Surrogate-model predictions for known or invented materials

[ML-r²SCAN] Y3Zn3Ag2Al [P-62m]: width of hyperbolic range = 0.000 eV
[ML-r²SCAN] Sr10(PO4)6S [P312]: hole density of states mass = 15.6 m_e
[ML-r²SCAN] La4Hf2MgGa2Pt5 [P-3m1]: volume = 22.9 Å³ per atom
[ML-r²SCAN+rVV10 shifted to the HSE06 gap] C2H2Cl2N2PbTe2 [P212121]: onset of direct absorption at 1 per μm = 2.71 eV